{"formula": "Sr3P6O6N8", "sg": "No. 147", "case": "(0001) surface", "xc": "ML-r2SCAN+D4", "surface energy [J/m²]": 1.04}
{"formula": "Ba4TeAs2S8", "sg": "No. 149", "xc": "ML-DFT-HSE06", "shear modulus [GPa]": 13.7}